Estimates, from a fitted model

What's the ML-estimated bandgap of SbPdNO2? It's 1.6 eV.
Figure 3. Structure of Ga2Sn2O7, whose ML-estimated melting temperature is 1928 K.
Specification: ML-estimated band gap E_g of LiY0.6La0.4S2 (space group R-3m), 3.81 electron volts
FeAgS2O6 is associated with an ML-estimated formation energy of -1.29 eV/atom.